Machine-learning estimates, not calculations

ML-estimated HSE06 predicts that a pair made of Cl at the Si position and Zn at the C position (Cl_Si–Zn_C) in 4H-carborundum (remark: shallow levels aren't counted) has a donor level (0/+) above E_v of 1.68 eV. ML-HSE06 gives a pair made of Sn at the Hf position and the Cr interstitial (Sn_Hf–Crᵢ) in monoclinic hafnium dioxide (remark: shallow levels aren't counted) a triple donor level (2+/3+) above E_v of 2.12 eV. surrogate HSE06 gives a pair made of Na at the Ga position and the K interstitial (Na_Ga–Kᵢ) in β-gallia (remark: shallow levels aren't counted) an acceptor level (-/0) above E_v of 1.02 eV. surrogate HSE06 gives a pair made of Si at the Al position and the Co interstitial (Si_Al–Coᵢ) in θ-aluminium oxide (remark: shallow levels aren't counted) a donor level (0/+) above E_v of 5.16 eV.